* Hg0.375Zn0.625Se/In0.9375Al0.0625As on InP(001): ML-HSE06+SOC (remark: this method failed a lab check) ΔE_v (Hg0.375Zn0.625Se relative to In0.9375Al0.0625As) -0.6 eV
* Ba2InSnTe2Au6 in #143: ML-r2SCAN free-carrier plasma frequency 3.1 eV
* Mo3P/4H-SiC(000-1) interface: ML-r2SCAN interfacial energy 1.9 J/m^2
* NH4CsF2 in #62, oxygen-for-fluorine substitution: ML-r²SCAN with HSE06 band edges (remark: further charges may be stable) charge-state transition level (0/-1) referenced to the VBM 4.0 eV
* In0.6875Al0.3125As/InAs0.25P0.75 on GaAs0.5P0.5(001): ML-HSE06+SOC (remark: this method failed a lab check) ΔE_v (In0.6875Al0.3125As relative to InAs0.25P0.75) 0.2 eV
* amorphous 60SiO2–11.1La2O3–15.6ZnO–13.3BaO (mol%): ML-r²SCAN+rVV10 (remark: a learned potential made the glass) formation energy -3.1 eV/atom
* Ag2K2GeS4 in #70: ML-HSE06 estimated energy band gap 2.8 eV
* Sm4TeAsP3Se12S3 in #2, samarium monovacancy: ML-r²SCAN+rVV10 with HSE06 band edges (remark: further charges may be stable; 4f levels left out) charge-state transition level (+1/0) referenced to the VBM 0.5 eV
* Zn2CuPWO9 in #14, (111) surface plane: ML-r2SCAN ionization potential (IP) 7.1 eV
* Ti2N/3C-SiC(001) interface: ML-r2SCAN interfacial energy 1.7 J/m^2
* Ge3Bi2P in #12: ML-rev-vdW-DF2 estimated energy band gap 0.0 eV
* Bi2MoO6 (bismuth molybdenum oxide) in #113: ML-r²SCAN+rVV10 m_e* 1.4 m_e